Estimated by a model fitted to DFT

crystal, method, remark, result
P-6m2 LiPd (10-10)/Pnma Ir2Si (001) stack, surrogate r2SCAN+rVV10, -, work per unit area to separate the interface into two free surfaces 3.89 J m⁻²
P4/mmm PdHg (101)/Cmcm CaAg (001) stack, surrogate r2SCAN+rVV10, -, work per unit area to separate the interface into two free surfaces 1.96 J m⁻²
Fm-3m VN (100)/Immm Na2PtO2 (010) stack, surrogate r2SCAN+rVV10, this method failed a lab check: work of separation, work per unit area to separate the interface into two free surfaces 0.98 J m⁻²
R-3c GaBO3(10-14) on P213 OsSi(100), surrogate r2SCAN+rVV10, -, work per unit area to separate the interface into two free surfaces 1.42 J m⁻²
Fm-3m NaCl(100) on Fm-3m CsH(100), surrogate r2SCAN+rVV10, -, work per unit area to separate the interface into two free surfaces 0.2 J m⁻²
P63/mmc Pt2B(0001) on P42/mnm CoGa3(111), surrogate r2SCAN+rVV10, -, work per unit area to separate the interface into two free surfaces 3.28 J m⁻²
Ccce AuSn4 (001)/C2/m NiPS3 (001) stack, surrogate r2SCAN+rVV10, this method failed a lab check: work of separation, work per unit area to separate the interface into two free surfaces 0.46 J m⁻²
P-62m TaN (10-10)/Fd-3m LaNi2 (110) stack, surrogate r2SCAN+rVV10, -, work per unit area to separate the interface into two free surfaces 3.55 J m⁻²
Fm-3m TiC (100)/R-3c Zr3O (11-23) stack, surrogate r2SCAN+rVV10, -, work per unit area to separate the interface into two free surfaces 3.74 J m⁻²
P-3m1 Ag2F (10-10)/Pnma YF3 (010) stack, surrogate r2SCAN+rVV10, this method failed a lab check: work of separation, work per unit area to separate the interface into two free surfaces 0.61 J m⁻²
Pmmm KAuO2 (010)/Fd-3m ZnRh2O4 (100) stack, surrogate r2SCAN+rVV10, -, work per unit area to separate the interface into two free surfaces 1.22 J m⁻²
C2/m TiO (20-1)/P-3m1 Ag2F (10-10) stack, surrogate r2SCAN+rVV10, -, work per unit area to separate the interface into two free surfaces 2.52 J m⁻²
Pm-3m ScPt3(100) on Pm-3m Ba3SnO(110), surrogate r2SCAN+rVV10, -, work per unit area to separate the interface into two free surfaces 1.58 J m⁻²
Pm-3n W (100)/P63/mmc NbSe2 (0001) stack, surrogate r2SCAN+rVV10, -, work per unit area to separate the interface into two free surfaces 2.28 J m⁻²
P-3m1 Ti2O (0001)/R-3m Al4C3 (0001) stack, surrogate r2SCAN+rVV10, this method failed a lab check: work of separation, work per unit area to separate the interface into two free surfaces 2.26 J m⁻²
Fddd TiGe2 (010)/P6/mmm ZrB2 (0001) stack, surrogate r2SCAN+rVV10, -, work per unit area to separate the interface into two free surfaces 3.77 J m⁻²
P6/mmm YGa2(10-11) on P6/mmm YSi2(10-11), surrogate r2SCAN+rVV10, -, work per unit area to separate the interface into two free surfaces 2.18 J m⁻²
P42/mnm CoGa3(001) on P42/nmc HgI2(001), surrogate r2SCAN+rVV10, this method failed a lab check: work of separation, work per unit area to separate the interface into two free surfaces 0.82 J m⁻²
I-4 ZnGa2S4(100) on Pbcm TlF(100), surrogate r2SCAN+rVV10, -, work per unit area to separate the interface into two free surfaces 0.22 J m⁻²
Fm-3m Co (100)/Pm-3m Ni3Si (111) stack, surrogate r2SCAN+rVV10, -, work per unit area to separate the interface into two free surfaces 4.27 J m⁻²
Fm-3m ScSe (100)/Cmcm DyCl3 (001) stack, surrogate r2SCAN+rVV10, this method failed a lab check: work of separation, work per unit area to separate the interface into two free surfaces 0.75 J m⁻²
I4/m Nb4N5 (001)/Pm-3m LaPd3 (100) stack, surrogate r2SCAN+rVV10, -, work per unit area to separate the interface into two free surfaces 2.48 J m⁻²
P42/mnm CrO2(110) on Pnma TiSi(001), surrogate r2SCAN+rVV10, -, work per unit area to separate the interface into two free surfaces 2.9 J m⁻²
Fm-3m YB12 (111)/R-3m Bi (0001) stack, surrogate r2SCAN+rVV10, -, work per unit area to separate the interface into two free surfaces 1.09 J m⁻²
I4/mmm TiGa3 (112)/I4/mcm Ba3SiO5 (001) stack, surrogate r2SCAN+rVV10, this method failed a lab check: work of separation, work per unit area to separate the interface into two free surfaces 1.39 J m⁻²
I-43d Y2C3 (100)/C2/m CoGe (001) stack, surrogate r2SCAN+rVV10, -, work per unit area to separate the interface into two free surfaces 3.28 J m⁻²
CuZn (110)/bixbyite-type In2O3 (110) stack, surrogate r2SCAN+rVV10, this method failed a lab check: a work of adhesion's change between two substrates, reversible work per unit area to separate the interface into two free surfaces 1.57 J m⁻²
C2/m BaBiO3(111) on Cmcm NaAlF4(010), surrogate r2SCAN+rVV10, -, work per unit area to separate the interface into two free surfaces 0.57 J m⁻²
Pmmn Ag3Sn(100) on Pnma CaH2(011), surrogate r2SCAN+rVV10, this method failed a lab check: work of separation, work per unit area to separate the interface into two free surfaces 0.84 J m⁻²
I4/mcm Fe2B (101)/P-31c Ti6O (10-10) stack, surrogate r2SCAN+rVV10, -, work per unit area to separate the interface into two free surfaces 4.51 J m⁻²
P63/mmc AuSn (10-10)/P-6m2 LiPd (10-10) stack, surrogate r2SCAN+rVV10, -, work per unit area to separate the interface into two free surfaces 2.35 J m⁻²
Fm-3m MgSe(100) on Pa-3 SrN2O6(100), surrogate r2SCAN+rVV10, -, work per unit area to separate the interface into two free surfaces 0.37 J m⁻²